Estimates for ideal, clean interfaces

## ZrW2 (111) (Fd-3m) grown on NbSi2 (10-10) (P6222)
surrogate r2SCAN+rVV10 results
work of separation W_sep: 5.04 J/m2

## P-62m Pd2Si(10-10) on I-42d MgGeAs2(110)
surrogate r2SCAN+rVV10 results
remark: this method failed a lab check: work of separation
work of separation W_sep: 1.67 J/m2

## V (111) (Im-3m) grown on Co2MnSn (100) (Fm-3m)
surrogate r2SCAN+rVV10 results
work of separation W_sep: 5.32 J/m2

## Nb3Si2 (110) (P4/mbm) grown on Ag2GeS3 (100) (Cmc21)
surrogate r2SCAN+rVV10 results
remark: this method failed a lab check: work of separation
work of separation W_sep: 2.45 J/m2

## ScAl3 (110) (Pm-3m) grown on Ho (10-10) (P63/mmc)
surrogate r2SCAN+rVV10 results
work of separation W_sep: 2.72 J/m2

## NiGe (011) (Pnma) grown on Sr3P2O8 (01-15) (R-3m)
surrogate r2SCAN+rVV10 results
remark: this method failed a lab check: work of separation
work of separation W_sep: 0.77 J/m2

## Ni3Ge (110) (Pm-3m) grown on TbPO4 (110) (I41/amd)
surrogate r2SCAN+rVV10 results
remark: this method failed a lab check: work of separation
work of separation W_sep: 1.35 J/m2

## Mo2B (211) (I4/mcm) grown on LaRh (001) (Cmcm)
surrogate r2SCAN+rVV10 results
work of separation W_sep: 2.99 J/m2

## P63/mmc Ti2AlN(0001) on Fm-3m DyH2(110)
surrogate r2SCAN+rVV10 results
work of separation W_sep: 2.16 J/m2

## VP (10-10) (P63/mmc) grown on CaTi2O4 (001) (Cmcm)
surrogate r2SCAN+rVV10 results
work of separation W_sep: 1.42 J/m2

## Pd (001) coating on Pd2Si (11−21)
surrogate r2SCAN+rVV10 results
remark: this method has passed no lab check, and failed one on pairs that react
work of separation W_sep: 3.64 J/m2

## Mo3Te4 (10-11) (R-3) grown on MoO2 (001) (P42/mnm)
surrogate r2SCAN+rVV10 results
work of separation W_sep: 1.14 J/m2